To the reader: each result here is what a machine-learned model estimates the named functional would give, not a calculation or measurement. Some random noise has been added.

Result for an interface between amorphous Ti0.6Zn0.4O1.6 and SiGe (001) containing the chlorine interstitial (remark: an idealized interface; a learned potential made the glass), surrogate r²SCAN level, segregation energy (energy change on moving the dopant from inside the semiconductor to its most stable interface site): about -4.15 eV.
Entry for an In substitutional on Si neighboring C at an interstitial site in zinc-blende Si$_{0.5}$Ge$_{0.5}$ (an ordered alloy): surrogate HSE binding energy (positive if they attract) (between neutral defects) = 0.9 eV.
With surrogate HSE, the neutral-interstitial binding energy for elemental silicon (Si) containing one platinum atom in an interstitial position attached to a vacant site bordered by three Se in substitutional positions is 1.61 eV.
Method: surrogate r2SCAN+rVV10; property: relaxed separation work; structure: an overlayer of Rh (111) on SiO2 (101) (α-cristobalite type) with 0.83 ML of hydrogen at the buried interface (remark: this method failed a lab check: a work of adhesion's change between two substrates); value: about 0.48 J/m2.
[surrogate r²SCAN] The segregation energy (negative when the best interface site is more stable than a site inside the semiconductor) for the aluminum-on-Si substitution located at the SiGe (001)/YSi boundary (remark: an idealized interface) is about -0.5 eV.
The bulk-to-interface transfer energy (dopant energy at the best interface site minus that in the semiconductor) obtained with surrogate r²SCAN for boron occupying one Si site at an interface site in the Hf/Si (110) stack (remark: an idealized interface) is -1.4 eV.
At the surrogate r²SCAN level, the segregation energy per dopant atom for the nickel interstitial at the interface of RuO2 on SiGe (110) (remark: an idealized interface) is about -2.12 eV.
The surrogate r²SCAN result for the interface segregation energy of the amorphous HfN0.52O1.22/SiGe (001) interface with substitutional sulfur (remark: an idealized interface; a learned potential made the glass) is -1.6 eV.
Based on surrogate r²SCAN, the segregation energy (dopant energy at the best interface site minus that inside the semiconductor) for ErAu on SiGe (110) with an extra gold atom between lattice sites at the interface (remark: an idealized interface) is estimated at -3.8 eV.
With exchange and correlation described by surrogate HSE, the binding energy (positive if they attract) (between neutral defects) for Ru on Ge's site next to interstitial Mn in zinc-blende SiGe (F-43m, an ordered alloy) is 1.7 eV.
This section concerns a vacancy of W next to Te on Se's site in 2H-WSe2 (P63/mmc), whose pair binding energy for neutral defects (isolated defects minus complex) in surrogate HSE is 0.6 eV.
For reference, the surrogate HSE binding energy of the complex (positive = bound) for neutral pair from neutral constituents for the (Al_{i} + Cl_{O}) complex in cubic In2O3 is -1.3 eV.
The surrogate r²SCAN functional places the relaxed film-substrate work of separation for Al3Sc (111)/TaN (001) (rock salt type) with an amount of hydrogen equivalent to 1/4 ML between film and substrate (remark: not checked against measurements) at 1.2 J/m2.
